Machine-learning estimates, not calculations

ML-r2SCAN run on ZrO2 in P42/nmc, Si_Zr with a neighbouring V_Zr with charge -4, tetragonal finished: migration barrier = 3.36 eV
estimated HSE06 run on CuAu-I ordered InGaAs2 in P-4m2, Mo atom occupying a Ga site next to Si replacing an As atom, an ordered alloy finished: complex binding energy, Mo_Ga(+1) + Si_As(-1) → Mo_Ga–Si_As(0) = 0.48 eV
surrogate HSE06 run on cubic Sc2O3 in Ia-3, arsenic at a scandium site next to rhenium replacing a scandium atom (remark: shallow levels aren't counted) finished: ε(+1/0) above the valence band maximum = 4.06 eV
ML-HSE06 run on α-quartz SiO2, nearest-neighbour pair of Al at a site normally held by Si and the I-on-O substitution (remark: shallow levels aren't counted) finished: E(+2/+1) − E_VBM = 0.81 eV
ML-estimated HSE06 run on α-Al2O3, Li on the Al sublattice as a nearest neighbour of O at an interstitial site (remark: shallow levels aren't counted) finished: transition level above valence band (+1/0) = 0.92 eV
surrogate HSE06 run on diamond (C), Sb on the C site paired with an extra, interstitial N atom finished: binding energy for all-neutral constituents = 3.59 eV
surrogate HSE06 run on β-Ga2O3 in C2/m, nearest-neighbour pair of a single O vacancy and an interstitial Na atom finished: binding energy (positive if they attract) (between neutral defects) = 0.16 eV
ML-predicted HSE06 run on wurtzite ZnO, substitutional Zr on the Zn sublattice next to a Cu_i interstitial (remark: shallow levels aren't counted) finished: CBM-referenced depth of ε(+3/+1) = 0.2 eV